Learned estimates of DFT results for known or invented materials:

compound & functional & remark & effective work function [eV] \\
\hline
largely disordered CaMo electrode on hafnium silicate & ML-r2SCAN meta-GGA & a learned potential made the glass; this method failed a lab check & 3.6 \\
crystalline W$_{3}$Mg electrode on hafnium oxide & ML-r2SCAN meta-GGA & a learned potential made the glass; this method failed a lab check & 3.8 \\
Ta3Zr on amorphous ZrO2 with 7 O/nm² between them & ML-r2SCAN meta-GGA & a learned potential made the glass; this method failed a lab check & 3.7 \\
crystalline W$_{3}$HfC$_{4}$ electrode on hafnium oxide & ML-r2SCAN meta-GGA & a learned potential made the glass; this method failed a lab check & 4.0 \\